Neural-network predictions for known or invented materials (not calculations):

At the ML-r²SCAN level, the (120) surface of Nb2O5 [Pbam] shows a surface energy per unit area of 0.7 J/m².
According to ML-r²SCAN, the (40-1) facet of Ce2Pd3Ge5 [#12] has a surface energy per unit area of 1.0 J/m².
At the ML model of the study of a defect (r²SCAN, against HSE06's band edges) level, a N substitutional on S in AgMgAsS3 [#198] (remark: further charges may be stable) shows a formation energy of the defect with the Fermi level at mid-gap, under growth conditions that favour it of 2.6 eV.
According to ML-r²SCAN with hybrid band edges, the amorphous Si0.9Al0.1P1.3–4H-SiC interface (remark: a learned potential made the glass; this method failed a lab check) has an electron injection barrier of 0.4 eV.
At the ML-r²SCAN level, LaZnFe9Si8 [#72] shows an estimated bandgap of 0.0 eV.
At the ML-r²SCAN+rVV10 level, Al14As3P11 [#143] shows an effective mass of a hole (m*_h) of 0.7 m0.
According to ML-HSE06 with spin–orbit coupling, Al0.8125Ga0.1875P0.8125Sb0.1875/In0.125Al0.875As0.5Sb0.5 on GaAs(001) (remark: this method failed a lab check) has a conduction band offset (In0.125Al0.875As0.5Sb0.5 relative to Al0.8125Ga0.1875P0.8125Sb0.1875) of 0.2 eV.
According to ML-r²SCAN, Co2Si/H-terminated diamond(110) has a γ_int of 1.4 J/m².
According to ML-r²SCAN, Y3SiCu [#71] has a compression modulus of 65 GPa.
According to ML-r²SCAN+U, Mg2V2O7 [#14] has a shear modulus of 58 GPa.
According to ML-r²SCAN, Sc6GeC2S3 [#12] has an estimated bandgap of 0.0 eV.
At the ML-HSE06 with spin–orbit coupling level, the HgCdSe (Hg fraction 0.1875)/MgSeTe (Te fraction 0.0625) heterojunction, (001) orientation, at the in-plane lattice constant of ZnSe0.5Te0.5 (remark: this method failed a lab check) shows a valence band offset (Hg0.1875Cd0.8125Se relative to MgSe0.9375Te0.0625) of 0.7 eV.
According to ML-r²SCAN+rVV10 with HSE06 band edges, a film of NbC(100) (Fm-3m) on BiVO4(010) (C2/c) (remark: this method failed a lab check) has an electron barrier height of 0.2 eV.
According to ML-r²SCAN+rVV10 with HSE06 band edges, monolayer Bi2Se3 on VS2 (remark: this method failed a lab check) has an electron barrier height of 0.1 eV.
At the ML-r²SCAN+rVV10 level, R-3m SnSb2Te4(0001) on P21212 As2SO6(001) (remark: this method failed a lab check) shows a work of separation of 0.2 J/m².
At the ML-r²SCAN+rVV10 with HSE06 band edges level, Be(0001) on Ca-ended CaZrO3(010) (orthorhombic perovskite structure) shows an electron barrier height of 1.8 eV.